Surrogate-model predictions

crystal; theory; work of interfacial separation [J/m^2]
film of Fe(110) (Im-3m) on V(100) (Im-3m); ML-r2SCAN+rVV10; 4.79